Machine-learning estimates, not calculations

* wurtzite AlN (P6_3mc), tantalum-on-aluminum substitution next to an yttrium-on-aluminum substitution: estimated HSE06 binding energy E_b for Ta_Al•• + Y_Al× -> (Ta_Al-Y_Al)•• (isolated defects minus complex) 0.11 eV
* rhombohedral LaAlO3 (R-3c), F on O's site next to Re on La's site: ML-HSE06 (remark: shallow levels aren't counted) (−1/−2) CTL above the VBM 5.14 eV
* HfO2 (Pca21), La on Hf's site next to interstitial O: ML-estimated HSE06 (remark: shallow levels aren't counted) (+2/+1) CTL below the CBM 5.47 eV
* rock-salt MgO, diffusion of interstitial germanium, -2 charge state: surrogate r2SCAN migration barrier 1.16 eV
* h-BN (P63/mmc), In on B's site next to K on B's site: surrogate HSE06 (remark: shallow levels aren't counted) (−1/−2) CTL above the VBM 3.17 eV
* diamond cubic Si, substitutional tungsten next to interstitial silicon: surrogate HSE06 (remark: shallow levels aren't counted) (+1/0) CTL above the VBM 0.24 eV
* 4H-SiC, chlorine-on-carbon substitution next to a scandium-on-silicon substitution: ML-predicted HSE06 (remark: shallow levels aren't counted) (0/−1) CTL above the VBM 2.84 eV
* quartz-type GeO2, magnesium-on-germanium substitution next to a zirconium-on-germanium substitution: estimated HSE06 (remark: shallow levels aren't counted) (+1/0) CTL above the VBM 0.83 eV
* zinc-blende AlAs (F-43m), Nb on Al's site next to S on As's site: ML-estimated HSE06 (remark: shallow levels aren't counted) (+2/+1) CTL above the VBM 0.48 eV
* zinc-blende GaAs (F-43m), aluminum-on-gallium substitution next to an iron interstitial: ML-HSE06 (remark: shallow levels aren't counted) (+1/0) CTL above the VBM 0.74 eV
* anatase (TiO2), aluminum-on-titanium substitution next to a selenium-on-oxygen substitution: surrogate HSE06 (remark: shallow levels aren't counted) (+3/+1) CTL below the CBM 1.83 eV
* zinc-blende GaSb (F-43m), Ga on Sb's site next to Sn on Ga's site: estimated HSE06 (remark: shallow levels aren't counted) (0/−1) CTL above the VBM 0.04 eV
* wurtzite GaN, phosphorus-on-gallium substitution next to interstitial nitrogen: ML-predicted HSE06 binding energy E_b for P_Ga•• + N_i× -> (P_Ga-N_i)•• (isolated defects minus complex) 0.81 eV
* CuAu-I ordered InGaAs2 (P-4m2), iodine-on-arsenic substitution next to a sulfur-on-arsenic substitution, an ordered alloy: ML-HSE06 binding energy E_b for I_As•• + S_As• -> (I_As-S_As)••• (isolated defects minus complex) -0.54 eV
* LiTaO3 (R3c), As migration by the interstitial mechanism, rhombohedral, charge +5: ML-predicted r2SCAN migration barrier 2.98 eV
* InGaZnO4 (P2/m), Ti on In's site next to a vacancy of In, an ordered alloy: ML-estimated HSE06 (remark: shallow levels aren't counted) (+1/−1) CTL above the VBM 1.04 eV
* tetragonal SrTiO3 (I4/mcm), Al on Ti's site next to Ca on Ti's site: ML-HSE06 (remark: shallow levels aren't counted) (−1/−3) CTL above the VBM 1.03 eV
* monoclinic ZrO2, germanium-on-zirconium substitution next to a chlorine interstitial: ML-predicted HSE06 (remark: shallow levels aren't counted) (+3/+2) CTL above the VBM 0.33 eV
* cubic Y2O3 (Ia-3), Ti on Y's site next to Zr on Y's site: ML-HSE06 (remark: shallow levels aren't counted) (+1/0) CTL above the VBM 4.7 eV
* β-Ga2O3 (C2/m), Be on Ga's site next to Cu on Ga's site: estimated HSE06 binding energy E_b for Fermi energy at mid-gap (isolated defects minus complex) -0.08 eV
* alpha-quartz SiO2 (P3221), interstitial C next to interstitial Li: estimated HSE06 (remark: shallow levels aren't counted) (+2/+1) CTL below the CBM 5.56 eV
* alpha-Al2O3 (R-3c), Ge on Al's site next to interstitial C: ML-HSE06 (remark: shallow levels aren't counted) (+1/0) CTL above the VBM 4.45 eV
* diamond-cubic Ge (Fd-3m), Pt on Ge's site next to interstitial F: surrogate HSE06 (remark: shallow levels aren't counted) (+1/0) CTL above the VBM 0.05 eV
* zinc-blende InP, carbon-on-phosphorus substitution next to a tungsten-on-indium substitution: ML-estimated HSE06 binding energy E_b for Fermi energy at the valence band edge (isolated defects minus complex) 1.16 eV